C$_2$H$_6$ON$_2$ (space group P2$_1$/c) by ML-r²SCAN+rVV10 -> hole effective mass 4.8 mₑ